Machine-learning estimates, not calculations

[surrogate HSE06] sapphire (Al2O3), K_i–Cl_O pair (remark: shallow levels aren't counted): trap level Et − Ev (2+/0) = 7.02 eV
[ML-predicted HSE06] HfO2 (Pca2_1), F_i–Si_Hf pair: pair binding energy (positive means attraction) for Fermi energy at the conduction band edge = 0.35 eV
[estimated HSE06] 4H-SiC (P63mc), K on C's site next to Sc on C's site (remark: shallow levels aren't counted): trap level Et − Ev (4+/3+) = 0.18 eV